Neural-network predictions (not calculations).

We ran ML-r2SCAN+rVV10 on Bi<sub>2</sub>Pb<sub>2</sub>Sc (#139) and found that its formation energy is -0.17 eV/atom.

We ran ML-RPBE on the (010) surface of CaTi2SnO6 (Amm2) and found that its adsorption energy of H by RPBE is 0.54 eV.

When chromium replacing indium in CuInSe<sub>2</sub> (copper indium diselenide) (#122) is calculated with ML-r2SCAN with HSE06 band edges (remark: further charges may be stable), the transition level above valence band (+1/0) is 0.32 eV.

When InAgHf<sub>2</sub> (#123) is calculated with ML-DFT-r2SCAN, the plasma frequency is 4.70 eV.

We ran ML-DFT-r2SCAN on the Al<sub>3</sub>Eu(10-10) surface (#194) and found that its work function is 2.94 eV.

We ran an ML model of a learned potential on a-Ta<sub>2</sub>O<sub>5</sub>-SiO<sub>2</sub>-MgO (molar ratio 29:51.6:19.4) and found that its density is 4.77 g/cm³.

We ran ML-r2SCAN+rVV10 on the Hf-terminated SrHfO<sub>3</sub>(010)–Ta(110) interface (remark: this method failed a lab check) and found that its work of separation is 1.93 J/m².

We ran ML-r2SCAN+U and HSE06 on WMnK<sub>2</sub>O<sub>6</sub> (#14) and found that its static dielectric constant is 35.6.